Values estimated by a neural network for real and hypothetical materials (not calculations).

[ML-r2SCAN+rVV10] K₃RhCl₆ (P2₁/c, #14): formation energy per atom = -1.77 eV/atom
[ML-r2SCAN+rVV10] Am4SiS2 (Cmcm), (130) surface: γ_surf = 0.91 J/m2
[ML-DFT (r2SCAN)] strontium yttrate (SrY₂O₄) (Fd3̄m, #227): bulk modulus B = 118 GPa
[ML-HSE06 + SOC] germanium/Si₀.₅Ge₀.₅, strained to InP (001) (remark: this method failed a lab check): conduction band offset (Si₀.₅Ge₀.₅ relative to Ge) = -0.11 eV
[an ML model of a learned potential] amorphous S95Al5 oxynitride with 15% N: ρ_mass = 2.95 g cm⁻³
[ML-DFT (r2SCAN)] HfSn₃O₈ (P3̄m1, #164): average electron effective mass = 0.31 m_0
[ML-r2SCAN+rVV10] amorphous Ge₂₈Te₂₀Se₅₂ (remark: a learned potential made the glass): mass density ρm = 4.49 g cm⁻³
[ML-hybrid DFT (HSE06)] BiPOF₆ (R3, #146): estimated VBM–CBM gap = 6.42 eV
[ML-r2SCAN+rVV10 with HSE06 band edges] titanium aluminide (101)/boron oxide (011̄1): Ec − EF at the interface = 3.05 eV
[ML-DFT (r2SCAN)] Eu6Co6Ni2Sb6Pd5 (P4mm): G-modulus = 38.2 GPa
[ML-hybrid DFT (HSE06)] ordered In₁.₅Al₀.₅O₃ (R3̄, #148), Cr_Al defect (remark: further charges may be stable): trap level Et − Ev (+/0) = 1.36 eV
[ML-r2SCAN with HSE06's shift] amorphous (ZrO₂)₀.₉₂(TiO₂)₀.₀₈ (remark: a learned potential made the glass; this method failed a lab check): estimated Tauc gap = 4.63 eV
[ML-r2SCAN+rVV10 with HSE06 band edges] cubic rubidium fluoride (100) covered by rhombohedral antimony (0001) (remark: this method failed a lab check): Ec − EF at the interface = 4.37 eV
[ML-DFT (r2SCAN)] Y₂HfO₅ (Cmcm, #63), (151) facet, from the bulk band edges: valence band maximum below the vacuum level = 5.79 eV
[ML-r2SCAN+rVV10] amorphous Al₀.₈₅Y₀.₀₈B₀.₀₇O₀.₆₈₉N₀.₅₄₁ (remark: a learned potential made the glass): Young modulus = 175 GPa
[ML-DFT (r2SCAN)] V₃Pd/AlGaN₂ (0001̄) stack: interfacial energy = 0.49 J/m2
[ML-DFT (r2SCAN)] amorphous W38Se32Hf30 oxide (remark: a learned potential made the glass): static relative permittivity = 10.7
[ML-r2SCAN+rVV10 with HSE06 band edges] PdTiO4 (C2/m), Ti vacancy (remark: further charges may be stable): trap level Et − Ev (0/−) = 1.36 eV
[ML-r2SCAN+rVV10] orthorhombic Y₃TaO₇ (010)/tetragonal strontium tungstate (001), lattice match 2 (remark: this method failed a lab check): interfacial work of separation = 1.08 J/m2
[ML-RPBE] Ca₂Zr₂BiSb (P4mm, #99), (102) facet: RPBE adsorption energy of H = -0.96 eV
[ML-DFT (r2SCAN)] strontium metasilicate (SrSiO₃) (I4/mcm, #140), neutral V_Sr defect, Sr-rich limit: energy of formation = 9.66 eV
[ML-r2SCAN+U] Rb₂NbTa₂O₇ (C2/m, #12): average electron effective mass = 1.21 m_0
[ML-hybrid DFT (HSE06)] lutetium orthotantalate (LuTaO₄) (P2/c, #13), Ti_Ta defect (remark: further charges may be stable): trap level Et − Ev (0/−) = 0.99 eV
[ML-DD-r2SCANH with spin-orbit coupling] LaMgN3 (C2/m): estimated VBM–CBM gap = 1.55 eV
[ML-r2SCAN+rVV10 with HSE06 band edges] monolayer zirconium trisulfide/palladium (111) (remark: this method failed a lab check): Ec − EF at the interface = 0.43 eV
[ML-r2SCAN+rVV10] NiPd₂Te₂ (P6₃/mmc, #194), (101̄0) facet: γ_surf = 0.73 J/m2
[ML-DFT (r2SCAN)] Nb₃Ga₂/4H-SiC (0001̄) stack: interfacial energy = 2.21 J/m2
[ML-r2SCAN+rVV10] monolayer gallium telluride/cobalt disilicide (110): energy per unit area to separate the interface into unrelaxed slabs = 0.65 J/m2
[ML-hybrid DFT (HSE06)] La₂Zn₂O₂Te₂Se (I4̄m2, #119), V_O defect (remark: further charges may be stable): trap level Et − Ev (+/0) = 1.82 eV
[ML-DFT (r2SCAN)] Pr₈YGa (P3̄m1, #164): bulk modulus B = 32.5 GPa
[ML-r2SCAN+rVV10] C₈H₁₁FS₇ (P1̄, #2), (101̄) facet, from the bulk band edges: valence band maximum below the vacuum level = 4.80 eV
[ML-r2SCAN+rVV10 with HSE06 band edges] cubic YNiBi (110)/tetragonal mercuric iodide (001): valence band offset (YNiBi relative to HgI₂) = 1.66 eV